# ML estimates for possibly hypothetical materials

| compound | space group | functional | resistivity times mean free path [×10⁻¹⁶ Ω m²] |
|---|---|---|---|
| Zn6Sc2La | P6/mmm, hexagonal | ML-r²SCAN | 13.6 |
| AuRhFe | Cmcm, orthorhombic | ML-r²SCAN | 13.3 |